Estimates for ideal, clean interfaces

estimated r²SCAN+rVV10 run on R-3m Bi(01-12) on Fm-3m LiI(110) (remark: this method failed a lab check: work of separation) finished: work of separation per unit area = 0.2 J m-2
estimated r²SCAN+rVV10 run on TiN (100) [Fm-3m] grown on NiAs (10-10) [P6₃/mmc] finished: work of separation per unit area = 1.29 J m-2
estimated r²SCAN+rVV10 run on Zr₅Si₃ (10-10) [P6₃/mcm] grown on MgAl₂O₄ (110) [Fd-3m] (remark: this method failed a lab check: work of separation) finished: work of separation per unit area = 2.08 J m-2
estimated r²SCAN+rVV10 run on Hf(0001) on Al-ended Ta2AlC(0001) (211 MAX structure) (remark: this method has passed no lab check, and failed one on pairs that react) finished: interface separation energy = 3.78 J m-2
estimated r²SCAN+rVV10 run on I4/mcm Mo2B(101) on R-3c LaAlO3(11-20) (remark: this method failed a lab check: work of separation) finished: work of separation per unit area = 2.22 J m-2
estimated r²SCAN+rVV10 run on Ir(001) on YF3(111) (β-YF3 structure) (remark: this method failed a lab check: a work of adhesion's change between two substrates) finished: interface separation energy = 0.66 J m-2
estimated r²SCAN+rVV10 run on P63/m Nb3S4(10-10) on Pm-3m TmIn3(100) finished: work of separation per unit area = 1.73 J m-2
estimated r²SCAN+rVV10 run on CuAu (101) deposited on rutile-structured TiO₂ (110) (remark: this method failed a lab check: a work of adhesion's change between two substrates) finished: interface separation energy = 0.98 J m-2
estimated r²SCAN+rVV10 run on CaMg₂Sb₂ (0001) [P-3m1] grown on KLaTe₂ (0001) [R-3m] finished: work of separation per unit area = 0.48 J m-2
estimated r²SCAN+rVV10 run on Pt₂Ge (10-10) [P-62m] grown on Mo₃Si (100) [Pm-3n] finished: work of separation per unit area = 4.85 J m-2
estimated r²SCAN+rVV10 run on NiSi (001) [Pnma] grown on MnBi (10-10) [P6₃/mmc] finished: work of separation per unit area = 1.73 J m-2
estimated r²SCAN+rVV10 run on ZnAl₂O₄ (100) [Fd-3m] grown on Sr₂Nb₂O₇ (010) [Cmc2₁] finished: work of separation per unit area = 1.01 J m-2
estimated r²SCAN+rVV10 run on Pd₂Ge (10-10) [P-62m] grown on Nd₂O₂S (0001) [P-3m1] (remark: this method failed a lab check: work of separation) finished: work of separation per unit area = 1.11 J m-2
estimated r²SCAN+rVV10 run on TiSi₂ (111) [Fddd] grown on CrSBr (001) [Pmmn] (remark: this method failed a lab check: work of separation) finished: work of separation per unit area = 0.27 J m-2
estimated r²SCAN+rVV10 run on IrO₂ (110) [P4₂/mnm] grown on SrS (100) [Fm-3m] (remark: this method failed a lab check: work of separation) finished: work of separation per unit area = 1.04 J m-2
estimated r²SCAN+rVV10 run on NbAs (001) [I4₁md] grown on Ni₂Si (100) [Pnma] finished: work of separation per unit area = 4.51 J m-2
estimated r²SCAN+rVV10 run on ZnF₂ (101) [P4₂/mnm] grown on ScCl₃ (0001) [R-3] finished: work of separation per unit area = 0.21 J m-2
estimated r²SCAN+rVV10 run on C2/m CuAl(10-1) on R-3 ZnPdF6(0001) (remark: this method failed a lab check: work of separation) finished: work of separation per unit area = 5.33 J m-2
estimated r²SCAN+rVV10 run on MnSb (10-10) [P6₃/mmc] grown on YNi₂ (110) [Fd-3m] finished: work of separation per unit area = 2.7 J m-2
estimated r²SCAN+rVV10 run on V (110) deposited on VB (101) (remark: this method has passed no lab check, and failed one on pairs that react) finished: interface separation energy = 5.33 J m-2
estimated r²SCAN+rVV10 run on Nb₂AlC (10-10) [P6₃/mmc] grown on Ti₂GaC (10-10) [P6₃/mmc] finished: work of separation per unit area = 4.81 J m-2
estimated r²SCAN+rVV10 run on MnGa (001) [P4/mmm] grown on ScPt₃ (110) [Pm-3m] finished: work of separation per unit area = 4.62 J m-2
estimated r²SCAN+rVV10 run on Co₂MnGa (110) [Fm-3m] grown on HgCdTe₂ (100) [P-4m2] [zincblende (110)] (remark: this method failed a lab check: work of separation) finished: work of separation per unit area = 1.48 J m-2
estimated r²SCAN+rVV10 run on P63/mmc Er(0001) on P6/mmm ZrB2(0001) finished: work of separation per unit area = 4.78 J m-2